Surrogate-model predictions

β-Ga2O3, phosphorus at an oxygen site paired with tin in place of one gallium atom by ML-HSE06 => binding energy at E_F = the host's own trapped hole's level -1.65 eV
Hf0.5Zr0.5O2 in hafnia's polar orthorhombic form, with Hf and Zr in alternate (001) planes, S_O substitution next to the Zr vacancy by ML-estimated HSE06 (remark: shallow levels aren't counted) => ε(-2/-4) above the valence band maximum 3.28 eV